Properties predicted by machine learning for real and hypothetical materials:

Compound  Space group  Theory  Remark  Result
N6OZr8  Fm-3m  ML-DFT (r2SCAN)  -  estimated VBM–CBM gap 0.0 eV
amorphous Ga43Sb28P29 (at.%)  -  ML-r2SCAN+rVV10  a learned potential made the glass  tensile modulus 62 GPa
Ti7HfN8  Fm-3m  ML-DFT (r2SCAN)  -  mean linear CTE at 300 K 7 ppm/°C
SnWO4 (010)/La2GeI2 (0001) stack  -  ML-r2SCAN+rVV10 with HSE06 band edges  -  valence band offset of the film with respect to the substrate -0.4 eV
amorphous Fe78Ti12Co10 (at.%)  -  ML-DFT (r2SCAN)  a learned potential made the glass  formation energy 0.1 eV per atom
ordered Mg0.875Cd0.125BeTe2  Pc  ML-G0W0 with spin-orbit coupling  -  estimated VBM–CBM gap 3.4 eV
amorphous (In2O3)0.403(SnO2)0.299(ZnO)0.209(Ga2O3)0.09  -  ML-r2SCAN+rVV10  a learned potential made the glass  material density 6.5 g/cm^3
FePd (101)/BaBiO3 (10-1) interface  -  ML-r2SCAN+rVV10 with HSE06 band edges  this method failed a lab check  φBn -0.1 eV